Predictions of a model fitted to DFT for real and hypothetical materials (not simulated directly)

With ML-DFT-HSE06, we obtain for Hf2TiGeO8 in I-42m (remark: without LO-TO splitting) an ω_max(Γ) of 808 cm-1.
With ML-DFT-r2SCAN, we obtain for Ba2La12MgCu3 in Pmmm, No. 47 a predicted VBM–CBM gap of 0.0 eV.
Calculations on scheelite-type YPO4 with ML-DFT-r2SCAN yield a hole effective mass of 4 m_0.
Calculations on monolayer PdS2 contacted by Co(10-10) with ML-r²SCAN+rVV10 yield an energy per unit area to separate the interface into unrelaxed slabs of 2.9 J/m2.